| Crystal | Method | Density (d) [g cm⁻³] |
|---|---|---|
| amorphous Ge$_{9}$As$_{41}$Te$_{37}$S$_{13}$ | an ML model of a learned potential | 4.77 |